Machine-learning estimates, not calculations

compound  method  remark  interface separation energy [J/m²]
Pnma SrH2(100) on I-42d ZnCN2(110)  ML-estimated r²SCAN+rVV10  -  0.72
P63/mmc TiSe(10-10) on P63/mmc Tc(0001)  ML-estimated r²SCAN+rVV10  -  2.67
P63/mmc V2AlC(0001) on R-3c AlF3(10-11)  ML-estimated r²SCAN+rVV10  this method failed a lab check: work of separation  1.53
Nd (0001)/V₃B₄ (110) interface  ML-estimated r²SCAN+rVV10  -  3.36
Pd₇Se₄ (110)/TiB₂ (0001) interface  ML-estimated r²SCAN+rVV10  -  4.69
CoPt (001)/CuInS₂ (110) interface  ML-estimated r²SCAN+rVV10  this method failed a lab check: work of separation  2.34
CoAl (110)/Co₂FeAl (111) interface  ML-estimated r²SCAN+rVV10  -  3.78
CuInS₂ (101)/SrAs (101̄0) interface  ML-estimated r²SCAN+rVV10  -  1.26